## SmLa2BO6 (P2_1/c, No. 14), oxygen vacancy (V_{O})
ML-r2SCAN with HSE06 band edges results
remark: further charges may be stable; 4f levels left out
trap level Et − Ev (0/−1): 5.21 eV

## CaSr2BN3 (P4/mmm, No. 123), beryllium substituting for boron (Be_{B})
ML-r2SCAN with HSE06 band edges results
remark: further charges may be stable
trap level Et − Ev (0/−1): 0.03 eV

## ZrBi2CaS6 (P2_1/m, No. 11), niobium substituting for zirconium (Nb_{Zr})
ML-r2SCAN with HSE06 band edges results
remark: further charges may be stable
trap level Et − Ev (0/−1): 1.42 eV

## FeWS4 (Amm2, No. 38), sulfur on the iron site (S_{Fe})
ML-HSE06 results
remark: further charges may be stable
trap level Et − Ev (0/−1): 0.97 eV

## yttrium oxide (Ia-3, No. 206), carbon substituting for oxygen (C_{O})
ML-PBE0 results
remark: further charges may be stable
trap level Et − Ev (0/−1): 3.83 eV

## AlZn2AgTe4 (I-42m, No. 121), nitrogen substituting for tellurium (N_{Te})
ML-r2SCAN+rVV10 with HSE06 band edges results
remark: further charges may be stable
trap level Et − Ev (0/−1): 0.04 eV

## KAuSe (Cmcm), Au vacancy
ML-r2SCAN+rVV10 with HSE06 band edges results
remark: further charges may be stable
trap level Et − Ev (0/−1): 0.51 eV

## Cd2Si2AsP3 (C2, No. 5), lithium substituting for cadmium (Li_{Cd})
ML-HSE06 results
remark: further charges may be stable
trap level Et − Ev (0/−1): 0.01 eV

## CuUS2 (P2_1/c, No. 14), uranium self-interstitial (U_{i})
ML-r2SCAN with HSE06 band edges results
remark: further charges may be stable
trap level Et − Ev (0/−1): 1.30 eV

## beryllium orthovanadate (R3, No. 146), beryllium on the oxygen site (Be_{O})
ML-HSE06 results
remark: further charges may be stable
trap level Et − Ev (0/−1): 4.05 eV

## Ba4OF6 (P6_3mc, No. 186), oxygen vacancy (V_{O})
ML-HSE06 results
remark: further charges may be stable
trap level Et − Ev (0/−1): 5.33 eV

## Ga2SbAs (P1, No. 1), arsenic self-interstitial (As_{i})
ML-r2SCAN+rVV10 with HSE06 band edges results
remark: further charges may be stable
trap level Et − Ev (0/−1): 0.46 eV